Properties predicted by machine learning (not calculations)

1. film of LaCuOS(102) (P4/nmm) on RbAgO(101) (I4/mmm): ML-r2SCAN+rVV10 with HSE06 band edges valence-band offset (LaCuOS minus RbAgO) 1.4 eV
2. interface between Ga(010) and Li2O(110): ML-r2SCAN+rVV10 with HSE06 band edges electron barrier height 3.3 eV
3. FePd6AlB (iron palladium aluminum boride) in P4/n, no. 85: ML-r²SCAN bare plasma frequency ω_pl 3.2 eV
4. Ca5Tl4S5 (calcium thallium sulfide) in I-42m, no. 121, (100) surface plane: an ML model of the study of adsorption in HSE06+D4 (starting from r2SCAN's structures) energy of adsorption of hydrogen from D4-corrected HSE06 0.1 eV
5. K3TiO3 in Cmcm: ML-r²SCAN effective mass of a hole (m*_h) 11 m₀
6. RuAl(110) (Pm-3m) on top of MoS2(0001) (P63/mmc): ML-r2SCAN+rVV10 with HSE06 band edges (remark: this method failed a lab check) electron barrier height 0.6 eV
7. amorphous Nb68Hf32 oxide: ML-r2SCAN+rVV10 (remark: a learned potential made the glass) energy of formation -3.1 eV/atom
8. CsSbS2 in P21/c, S vacancy: ML-DD-RSH-CAM (remark: further charges may be stable) (−/0) thermodynamic transition level above the valence band edge 2.5 eV
9. Sr2RhGe in R3m: ML-r2SCAN, quasi-harmonic to first order direction-averaged linear expansion coefficient α_L(300 K) computed with the r2SCAN functional 16 ppm/°C
10. a-(ZnO)0.422(SiO2)0.249(MgO)0.249(In2O3)0.081: ML-r²SCAN (remark: a learned potential made the glass) static relative permittivity 10
11. CdPt4Bi4S in R3m, (10-11) surface: ML-r2SCAN+rVV10 surface energy σ 0.8 J m⁻²
12. Ni2Si(101) (Pnma) on top of ZrO2(100) (P42/nmc): ML-r2SCAN+rVV10 with HSE06 band edges (remark: this method failed a lab check) electron barrier height 1.8 eV
13. Y6Th2SnS15 (yttrium thorium tin sulfide) in Pnma, no. 62: ML-r²SCAN high-frequency dielectric constant 7.8
14. Au in Cu at 550 K: ML-r²SCAN GB segregation free energy -0.3 eV
15. Mg3Ca/a-Al2O3, with 4.5 O/nm² at the interface: ML-r²SCAN (remark: a learned potential made the glass) unrelaxed W_ad 2.5 J m⁻²
16. amorphous Sn63Si21Mg16 oxide: ML-r2SCAN+rVV10 (remark: a learned potential made the glass) density 5.3 g cm⁻³
17. a-(HfO2)0.81(Al2O3)0.149(Ta2O5)0.042: ML-r2SCAN with HSE06's shift (remark: a learned potential made the glass; this method failed a lab check) estimated Tauc gap 5.2 eV
18. Ta17Ni22B19 (tantalum nickel boride) in P-31m, no. 162, neutral B-site vacancy (V_B), B-rich: ML-r²SCAN energy of formation 1.8 eV
19. Sr2InAs2F in I-42d, no. 122: ML-HSE estimated band gap E_g 1.5 eV
20. P6/mmm AlB2(10-12) on Pnma GeSe(001): ML-r2SCAN+rVV10 with HSE06 band edges (remark: this method failed a lab check) electron barrier height 0.9 eV
21. amorphous Sb49Si3Se48: ML-r2SCAN+rVV10 (remark: a learned potential made the glass) density 5.3 g cm⁻³
22. Al0.0625Ga0.9375N/In0.0625Al0.3125Ga0.625N on In0.125Ga0.875N(0001): ML-HSE06 with spin–orbit coupling (remark: this method failed a lab check) valence-band offset (Al0.0625Ga0.9375N minus In0.0625Al0.3125Ga0.625N) 0.1 eV
23. CuPN2 in I-42d, no. 122, Cu-site Mn (Mn_Cu): ML-HSE (remark: further charges may be stable) (0/+) thermodynamic transition level above the valence band edge 3.1 eV
24. bilayer Nb2CuSe4: ML-r2SCAN+rVV10 (remark: this method failed a lab check) work of separation W_sep 0.40 J m⁻²
25. W2B deposited on diamond(111): ML-r²SCAN interfacial energy σ 4.0 J m⁻²
26. LiGa2PN4 in I-4, no. 82, P hopping between interstitial positions, ion charge: 2, path: the easiest: ML-r2SCAN on a learned potential's paths activation energy for migration 1.4 eV
27. MgBe2P2 in P-3m1: ML-r²SCAN high-frequency dielectric constant 9
28. Ga0.875In0.125N–In0.125Al0.625Ga0.25N heterointerface, pseudomorphic on GaN(0001): ML-HSE06 with spin–orbit coupling (remark: this method failed a lab check) conduction-band offset (In0.125Al0.625Ga0.25N minus In0.125Ga0.875N) 0.7 eV
29. Y3AsO7 in C2221, no. 20, (011) surface plane, from the bulk band edges: ML-r²SCAN ionization potential 6.5 eV
30. Ti5NbO6 (titanium niobium oxide) in C2/m, no. 12: ML-r²SCAN bare plasma frequency ω_pl 2.8 eV
31. phosphorus(III) chloride (PCl3) in Pnma, no. 62: ML-r2SCAN+rVV10 ΔE_f -0.9 eV/atom
32. interface between TiN(001) and polar orthorhombic hafnia-structured ZrO2(100): ML-r2SCAN+rVV10 with HSE06 band edges electron barrier height 1.2 eV